# Properties predicted by machine learning for known or invented materials

* orthorhombic ZnSiP2 (zinc silicon phosphide) in Pna21: ML-HSEsol (remark: without LO-TO splitting) highest Γ-point phonon frequency 512 cm⁻¹
* tetragonal OSb2Sr4 in I4/mmm: ML-DFT (r2SCAN) (remark: without LO-TO splitting) highest Γ-point phonon frequency 297 cm⁻¹
* rhombohedral K10O15Pb2S3 in R3: ML-DFT (r2SCAN) (remark: without LO-TO splitting) highest Γ-point phonon frequency 1007 cm⁻¹
* triclinic Ba2MgO5 in P1: ML-r2SCAN+U (remark: without LO-TO splitting) highest Γ-point phonon frequency 987 cm⁻¹
* triclinic H6HgI3N3O in P1: ML-r2SCAN+rVV10 (remark: without LO-TO splitting) highest Γ-point phonon frequency 3609 cm⁻¹
* tetragonal BiHf2MnPd2 in I-42d: ML-DFT (r2SCAN) (remark: without LO-TO splitting) highest Γ-point phonon frequency 208 cm⁻¹
* monoclinic NdO6SbSr2 in C2/m: ML-DFT (r2SCAN) (remark: without LO-TO splitting) highest Γ-point phonon frequency 727 cm⁻¹
* monoclinic ordered RhSn0.5Si0.5 in P21/m: ML-DFT (r2SCAN) (remark: without LO-TO splitting) highest Γ-point phonon frequency 370 cm⁻¹
* orthorhombic CrLaSe3 in Pnma: ML-DFT (r2SCAN) (remark: without LO-TO splitting) highest Γ-point phonon frequency 273 cm⁻¹
* monoclinic LaSbTe3 in P21/m: ML-r2SCAN+rVV10 (remark: without LO-TO splitting) highest Γ-point phonon frequency 165 cm⁻¹
* rhombohedral MnO3Pd in R-3: ML-r2SCAN+U (remark: without LO-TO splitting) highest Γ-point phonon frequency 589 cm⁻¹
* cubic As2SrZn2 in Pa-3: ML-r2SCAN+rVV10 (remark: without LO-TO splitting) highest Γ-point phonon frequency 211 cm⁻¹
* RbZnAlF6 in Pnma: ML-r2SCAN0 (remark: without LO-TO splitting) highest Γ-point phonon frequency 705 cm⁻¹
* tetragonal CdCuGeLiS4 in I-4: ML-r2SCAN+rVV10 (remark: without LO-TO splitting) highest Γ-point phonon frequency 403 cm⁻¹
* hexagonal GdSe2Tl in P63/mmc: ML-HSEsol (remark: without LO-TO splitting) highest Γ-point phonon frequency 176 cm⁻¹
* rhombohedral Ba3BiO8Yb in R3c: ML-DFT (r2SCAN) (remark: without LO-TO splitting) highest Γ-point phonon frequency 707 cm⁻¹